Formula  Symmetry  Case  Method  Remark  Result
a-Si–Mg–Ti–O–N (29.8 at.% Si, 6.7 at.% Mg, 2.7 at.% Ti, 38.9 at.% O and 21.9 at.% N)  -  -  an ML model of a learned potential  -  mass density 2.7 g/cm³
InxGa1−xSb (x = 0.25)/AlAs1−xSbx (x = 0.75) heterojunction grown on GaAs0.258Sb0.742(001)  -  -  ML-HSE06 + spin-orbit coupling  this method failed a lab check  conduction-band edge of AlAs0.25Sb0.75 above that of In0.25Ga0.75Sb 0.3 eV
MnFeO3  Pnma, orthorhombic  -  ML-HSE06  -  clamped-ion dielectric permittivity ε(∞) 6.5
HHoSe2  R-3m  -  ML-r2SCAN+rVV10  -  G-modulus 14 GPa
Ba2Si5Sb8(100) surface  Pmn21, orthorhombic  from the bulk band edges  ML-r2SCAN  -  ionisation energy 4.2 eV
Sr2ScGaSe5  Cmc21, orthorhombic  -  ML-r2SCAN+rVV10  -  average electron effective mass 0.4 m_e
FeInAl2(011) surface  Cmcm, orthorhombic  -  ML-r2SCAN  -  work function Φ 4.2 eV
CuPd(110)/Al-ended γ-LiAlO2-structured LiAlO2(101) interface  -  -  ML-r2SCAN+rVV10 with HSE06 band edges  -  electron Schottky barrier 3.6 eV